Surrogate-model predictions

We ran ML-r2SCAN on amorphous Fe86B5Cr9 (remark: a learned potential made the glass) and found that its average atomic coordination is 12.6.
We ran ML-r²SCAN+rVV10 on amorphous B–C–H (71 at.% B, 24 at.% C and 5 at.% H, density 2.496 g/cm³) (remark: a learned potential made the glass; the potential biases the coordination) and found that its average atomic coordination is 5.1.
When amorphous C<sub>0.75</sub>B<sub>0.13</sub>Si<sub>0.12</sub> (density 2.470 g/cm³) is calculated with ML-r²SCAN+rVV10 (remark: a learned potential made the glass; the potential biases the coordination), the average atomic coordination is 3.4.
We ran ML-r²SCAN+rVV10 on amorphous Si<sub>0.25</sub>As<sub>0.12</sub>Sb<sub>0.33</sub>Te<sub>0.3</sub> (remark: a learned potential made the glass) and found that its average atomic coordination is 3.0.
When amorphous Mg<sub>0.37</sub>N<sub>0.52</sub>O<sub>0.11</sub> (density 2.589 g/cm³) is calculated with ML-r²SCAN+rVV10 (remark: a learned potential made the glass; the potential biases the coordination), the average atomic coordination is 5.0.
When amorphous As<sub>0.54</sub>Se<sub>0.46</sub> is calculated with ML-r²SCAN+rVV10 (remark: a learned potential made the glass), the average atomic coordination is 2.5.
When amorphous B–C–H (7 at.% B, 87 at.% C and 6 at.% H, density 3.199 g/cm³) is calculated with ML-r²SCAN+rVV10 (remark: a learned potential made the glass; the potential biases the coordination), the average atomic coordination is 3.9.
We ran ML-r²SCAN+rVV10 on amorphous As<sub>0.15</sub>Sb<sub>0.55</sub>Te<sub>0.05</sub>S<sub>0.25</sub> (remark: a learned potential made the glass) and found that its average atomic coordination is 2.8.
When Si51C33O6H10 glass (at.%, mass density 1.994 g cm⁻³) is calculated with ML-r²SCAN+rVV10 (remark: a learned potential made the glass; the potential biases the coordination), the average atomic coordination is 3.7.
When amorphous Fe46B34Co13Al7 is calculated with ML-r2SCAN (remark: a learned potential made the glass), the average atomic coordination is 11.8.
When amorphous As<sub>0.19</sub>Sb<sub>0.23</sub>Se<sub>0.58</sub> is calculated with ML-r²SCAN+rVV10 (remark: a learned potential made the glass), the average atomic coordination is 2.5.
When amorphous La<sub>0.52</sub>Si<sub>0.12</sub>Te<sub>0.36</sub> is calculated with ML-r2SCAN (remark: a learned potential made the glass), the average atomic coordination is 7.6.
We ran ML-r²SCAN+rVV10 on amorphous Ga<sub>0.07</sub>Ge<sub>0.12</sub>Te<sub>0.57</sub>Se<sub>0.24</sub> (remark: a learned potential made the glass) and found that its average atomic coordination is 2.5.
When amorphous Ge<sub>0.23</sub>Te<sub>0.16</sub>Se<sub>0.61</sub> is calculated with ML-r²SCAN+rVV10 (remark: a learned potential made the glass), the average atomic coordination is 2.5.
We ran ML-r²SCAN+rVV10 on amorphous C75Si13O12 at 2.721 g/cm³ (remark: a learned potential made the glass; the potential biases the coordination) and found that its average atomic coordination is 3.2.
We ran ML-r²SCAN+rVV10 on amorphous Nb<sub>0.97</sub>N<sub>0.03</sub> (density 2.439 g/cm³) (remark: a learned potential made the glass; the potential biases the coordination) and found that its average atomic coordination is 9.4.